# Machine-learning estimates for possibly hypothetical materials (not simulated directly)

At the ML-DFT-PBEsol level, the (001) ScNi3B2 surface [Imma, no. 74] shows a surface energy of 2.38 J/m².

At the ML-DFT-r2SCAN level, the (321) CoPt3P4 surface [Im-3m, no. 229] shows a surface energy of 0.52 J/m².

At the ML-DFT-PBEsol level, the (100) surface of Y2PtAgAl4 [Amm2] shows a surface energy of 1.59 J/m².

According to ML-DFT-r2SCAN, the (130) HfTa14NbSnHg4C13 surface [Cmcm, no. 63] has a surface energy of 1.66 J/m².

According to ML-DFT-r2SCAN, the (111) Ca2Zn2Sn3 surface [Cmcm, no. 63] has a surface energy of 0.61 J/m².

At the ML-DFT-r2SCAN level, the (10-10) TaSb3Te2Os2Se surface [R-3, no. 148] shows a surface energy of 1.06 J/m².

According to ML-DFT-r2SCAN, the (0001) surface of ZrCu2Sb2 [P-3m1] has a surface energy of 0.39 J/m².

At the ML-DFT-r2SCAN level, the (001) La2MnC2 surface [C2/m, no. 12] shows a surface energy of 0.93 J/m².

According to ML-DFT-r2SCAN, the (121) surface of K2ScSi4O10F [I4/m] has a surface energy of 1.11 J/m².

According to ML-r2SCAN+rVV10, the (201) ordered InSb0.5P0.5 surface [P41212, no. 92] has a surface energy of 0.58 J/m².

At the ML-DFT-r2SCAN level, the (110) surface of Re5Au4 [P41212] shows a surface energy of 1.32 J/m².

At the ML-DFT-r2SCAN level, the (011) surface of TlCu15Cd8Si8Se24S8 [P1] shows a surface energy of 0.35 J/m².

At the ML-DFT-r2SCAN level, the (110) surface of Pd4AuGaP [P4/mmm] shows a surface energy of 1.18 J/m².

At the ML-DFT-r2SCAN level, the (0001) surface of Zr3TaV8 [R3m] shows a surface energy of 2.24 J/m².

According to ML-DFT-r2SCAN, the (01-15) V3Al2 surface [R-3m, no. 166] has a surface energy of 2.04 J/m².

According to ML-DFT-r2SCAN, the (130) CaZrMn3Cr3 surface [Cmmm, no. 65] has a surface energy of 1.42 J/m².

At the ML-DFT-r2SCAN level, the (001) K2Ca2NpO6 surface [C2/m, no. 12] shows a surface energy of 0.52 J/m².

According to ML-r2SCAN+rVV10, the (001) AgY2O2 surface [I4/mmm, no. 139] has a surface energy of 1.19 J/m².

According to ML-r2SCAN+rVV10, the (001) ordered Rb2Te1.5S1.5 surface [P1, no. 1] has a surface energy of 0.27 J/m².

At the ML-r2SCAN+rVV10 level, the (0001) surface of KPb2(CO3)2F [P63/mmc] shows a surface energy of 0.39 J/m².

At the ML-r2SCAN+rVV10 level, the (011) HfSn3O5 surface [Pnma, no. 62] shows a surface energy of 0.57 J/m².

At the ML-DFT-r2SCAN level, the (01-2) Ba4Pd3O9 surface [P1, no. 1] shows a surface energy of 0.91 J/m².

At the ML-DFT-r2SCAN level, the (010) Zn3CoTaN4 surface [Pm, no. 6] shows a surface energy of 1.21 J/m².

At the ML-r2SCAN+rVV10 level, the (151) MgAg5Au6 surface [Cmmm, no. 65] shows a surface energy of 1.25 J/m².

According to ML-DFT-r2SCAN, the (0001) AlPdTe2 surface [P-3m1, no. 164] has a surface energy of 0.11 J/m².

According to ML-DFT-r2SCAN, the (112) Pd5SiAs surface [P4/mmm, no. 123] has a surface energy of 1.19 J/m².

At the ML-DFT-r2SCAN level, the (10-17) surface of LiScS2 [R-3m] shows a surface energy of 0.55 J/m².

According to ML-DFT-r2SCAN, the (-111) surface of PdZr11O24 [P1] has a surface energy of 1.25 J/m².

According to ML-DFT-r2SCAN, the (100) Ba4HfAs4 surface [P42/nmc, no. 137] has a surface energy of 0.51 J/m².

At the ML-DFT-r2SCAN level, the (013) Ba2CdS3 surface [Pnma, no. 62] shows a surface energy of 0.51 J/m².

According to ML-DFT-r2SCAN, the (11-21) Zr5FeBi3 surface [P-62m, no. 189] has a surface energy of 1.11 J/m².

At the ML-r2SCAN+U+rVV10 level, the (11-1) PbCuAsO4 surface [P-1, no. 2] shows a surface energy of 0.48 J/m².